Machine-learning estimates, not calculations

- trigonal Ta2C (01-11)/monoclinic NbSb2 (20-1) stack: ML-r2SCAN+rVV10 interface separation energy 2.4 J/m²
- hexagonal WN (0001)/cubic Sc3InN (110) stack: ML-r2SCAN+rVV10 interface separation energy 4.5 J/m²
- Mo(110) on CaZrO3(001) (orthorhombic perovskite structure): ML-r2SCAN+rVV10 (remark: this method failed a lab check: a work of adhesion's change between two substrates) work of interfacial separation per unit area 2 J/m²
- cubic Fe3Si (100)/hexagonal Cr2AlC (0001) stack: ML-r2SCAN+rVV10 interface separation energy 5.2 J/m²
- orthorhombic Ag2SeO4 (111)/orthorhombic CrSBr (001) stack: ML-r2SCAN+rVV10 interface separation energy 0.3 J/m²
- cubic LiTl (100)/cubic Xe (100) stack: ML-r2SCAN+rVV10 (remark: this method failed a lab check: work of separation) interface separation energy 0.2 J/m²
- orthorhombic PbZrO3 (001)/cubic InAs (100) stack: ML-r2SCAN+rVV10 interface separation energy 1.1 J/m²
- I4/mcm Nb5Si3(110) on Cmc21 Si2N2O(110): ML-r2SCAN+rVV10 (remark: this method failed a lab check: work of separation) interface separation energy 2.9 J/m²